In4AsPO10 (C2/c) was studied in ML-DFT (r2SCAN), where its rigidity modulus equals 54 GPa.

Within ML-DFT (r2SCAN), BaAl<sub>8</sub>Pd<sub>12</sub>W (Cm) is found to have a rigidity modulus of 46.4 GPa.